At the ML-DFT-r2SCAN level, a neutral Ba-site vacancy in CdBa2Si2O7 (space group P-421m, #113) (Ba-rich chemical potentials) shows a formation energy of 10.74 eV.